Machine-learning estimates, not calculations

ThSe(100) [Fm-3m] deposited on Sr2Nb5O9(001) [P4/mmm] was studied in surrogate r2SCAN+rVV10, where its interfacial work of separation equals 2.04 J m⁻².